Estimates for ideal, clean interfaces

ScB₂(0001) grown on tetragonal BaTiO₃(100) | surrogate r2SCAN+rVV10 (remark: this method failed a lab check: work of separation) | work of separation: 2.91 J/m²
hexagonal La(0001) grown on Bi₂Te₃(0001) | surrogate r2SCAN+rVV10 (remark: this method failed a lab check: work of separation) | work of separation: 1.89 J/m²
HoS(100) grown on TmTl(100) | surrogate r2SCAN+rVV10 | work of separation: 1.91 J/m²
R-3m KSmS2(0001) on R-3m YOF(0001) | surrogate r2SCAN+rVV10 | work of separation: 0.19 J/m²
CuTe(001) grown on AgCu₂PS₄(010) | surrogate r2SCAN+rVV10 (remark: this method failed a lab check: work of separation) | work of separation: 0.33 J/m²
ScSb(100) grown on ErSb(100) | surrogate r2SCAN+rVV10 | work of separation: 1.53 J/m²
Ce(001) coating on VN(110) (rock salt type) | surrogate r2SCAN+rVV10 (remark: this method has passed no lab check, and failed one on pairs that react) | work of separation: 3.68 J/m²
PbSe(111) grown on MgBr₂(0001) | surrogate r2SCAN+rVV10 | work of separation: 0.15 J/m²
I4/mmm ZrAl3(001) on Fm-3m Ca(111) | surrogate r2SCAN+rVV10 | work of separation: 1.84 J/m²
1T'-MoTe₂(001) grown on SrAgP(101̄0) | surrogate r2SCAN+rVV10 (remark: this method failed a lab check: work of separation) | work of separation: 0.46 J/m²
P63mc CuI(10-10) on Cmce KO(111) | surrogate r2SCAN+rVV10 | work of separation: 0.3 J/m²
Al₃Sc(111) coating on SrF₂(111) (fluorite type) | surrogate r2SCAN+rVV10 (remark: this method failed a lab check: a work of adhesion's change between two substrates) | work of separation: 0.43 J/m²